Machine-learning estimates, not calculations

formula  symmetry  case  functional  remark  result
zinc-blende ZnS  F-43m, No. 216  tantalum interstitial migration, net charge +5  estimated HSE06  -  migration barrier 1.97 eV
gallium(III) antimonide  -  Si_Ga-Ta_Ga associate  ML-HSE06  -  binding energy for Si_Ga^{+} + Ta_Ga^{0} → (Si_Ga-Ta_Ga)^{+} (positive if bound) 0.04 eV
α-beryllium monoxide  -  N_O-Co_i associate  ML-predicted HSE06  shallow levels aren't counted  (0/-) defect level above the top of the valence band 8.28 eV
beta-trisilicon tetranitride  P6_3/m, No. 176  v_N-v_Si associate  estimated HSE06  -  binding energy for neutral pair from neutral constituents (positive if bound) 5.27 eV
gallium mononitride  -  Sr_Ga-F_i associate  ML-estimated HSE06  shallow levels aren't counted  (-/2-) defect level above the top of the valence band 1.35 eV
alpha-aluminum(III) oxide  -  Ca_Al-Cu_Al associate  ML-HSE06  -  binding energy for Ca_Al^{0} + Cu_Al^{0} → (Ca_Al-Cu_Al)^{0} (positive if bound) 0.89 eV
baddeleyite-type hafnium(IV) oxide  -  v_Hf-Fe_i associate  ML-HSE06  -  binding energy for v_Hf^{4-} + Fe_i^{2+} → (v_Hf-Fe_i)^{2-} (positive if bound) 4.64 eV
monoclinic ZrO2  P21/c  B on Zr's site next to K on Zr's site  ML-estimated HSE06  shallow levels aren't counted  (0/-) defect level above the top of the valence band 1.28 eV
diamond (carbon)  -  As_C-O_i associate  ML-HSE06  shallow levels aren't counted  (+/-) defect level above the top of the valence band 2.69 eV
4H-carborundum  P6_3mc, No. 186  Ga_Si-Cr_i associate  surrogate HSE06  -  binding energy for neutral pair from neutral constituents (positive if bound) 3.04 eV
cubic calcium difluoride  Fm-3m, No. 225  Mg_Ca-Si_Ca associate  ML-HSE06  -  binding energy for n-type limit, EF = Ec (positive if bound) 0.38 eV
tetragonal germanium(IV) oxide  -  Sc_Ge-Sr_Ge associate  ML-HSE06  -  binding energy for Sc_Ge^{0} + Sr_Ge^{2+} → (Sc_Ge-Sr_Ge)^{2+} (positive if bound) 0.98 eV
magnesium monoxide  -  platinum interstitial migration, net charge 0  surrogate r2SCAN  -  migration barrier 0.81 eV
cubic yttrium sesquioxide  Ia-3, No. 206  C_Y-I_O associate  surrogate HSE06  -  binding energy for C_Y^{3-} + I_O^{+} → (C_Y-I_O)^{2-} (positive if bound) 3.41 eV
bixbyite In2O3  Ia-3  Ca on In's site next to Ni on In's site  ML-HSE06  -  binding energy for Ca_In^{0} + Ni_In^{+} → (Ca_In-Ni_In)^{+} (positive if bound) 0.72 eV
IGZO  P2/m, monoclinic  F interstitial defect next to a K dopant on a Zn site, ordered alloy  estimated HSE06  shallow levels aren't counted  (2+/+) defect level above the top of the valence band 0.01 eV
α-quartz silicon(IV) oxide  P3_221, No. 154  v_Si-Cu_i associate  surrogate HSE06  -  binding energy for neutral pair from neutral constituents (positive if bound) 6.6 eV
monoclinic ordered Hf0.5Zr0.5O2  Pc, No. 7  Be_Hf-N_i associate, compositionally ordered alloy  ML-HSE06  shallow levels aren't counted  (-/3-) defect level above the top of the valence band 3.29 eV
elemental silicon  -  Bi_Si-Cu_i associate  estimated HSE06  -  binding energy for Bi_Si^{0} + Cu_i^{0} → (Bi_Si-Cu_i)^{0} (positive if bound) 0.31 eV
gallium monoarsenide  -  hafnium interstitial migration, net charge +4  ML-HSE06  -  migration barrier 2.2 eV
beta-gallium sesquioxide  C2/m, No. 12  Br_O-Co_i associate  surrogate HSE06  -  binding energy for Br_O^{+} + Co_i^{+} → (Br_O-Co_i)^{2+} (positive if bound) -0.48 eV
aluminium nitride  -  W_Al-Zn_Al associate  surrogate HSE06  shallow levels aren't counted  (+/0) defect level above the top of the valence band 3 eV
ordered zinc-blende In0.5Ga0.5As  P-4m2, No. 115  cadmium interstitial migration, doubly positive  ML-predicted r2SCAN  -  migration barrier 0.67 eV
zinc monoxide  -  manganese interstitial migration, triply positive  ML-r2SCAN  -  migration barrier 0.96 eV
gallium monophosphide  -  B_Ga-H_i associate  ML-HSE06  -  binding energy for B_Ga^{0} + H_i^{-} → (B_Ga-H_i)^{-} (positive if bound) 0.74 eV
C54 titanium disilicide  Fddd, No. 70  tantalum–vacancy pair moving on the silicon sublattice  ML-predicted r2SCAN  -  migration barrier 1.68 eV
h-BN  P63/mmc  S on N's site next to Sc on B's site  ML-HSE06  -  binding energy for S_N^{+} + Sc_B^{0} → (S_N-Sc_B)^{+} (positive if bound) 0.41 eV
germanium  -  C_i-Ni_i associate  estimated HSE06  -  binding energy for n-type limit, EF = Ec (positive if bound) 0.77 eV
anatase titanium(IV) oxide  I4_1/amd, No. 141  molybdenum interstitial migration, net charge +6  ML-predicted HSE06  -  migration barrier 2.31 eV
rutile tin(IV) oxide  P4_2/mnm, No. 136  tungsten interstitial migration, doubly positive  estimated r2SCAN  -  migration barrier 1.45 eV
zinc-blende Si0.5Ge0.5  -  Cd_Ge-Cd_Ge associate, compositionally ordered alloy  ML-HSE06  -  binding energy for neutral pair from neutral constituents (positive if bound) 0.65 eV
2H-tungsten(IV) sulfide  -  As_S-Ga_W associate  surrogate HSE06  shallow levels aren't counted  (2-/3-) defect level above the top of the valence band 1.17 eV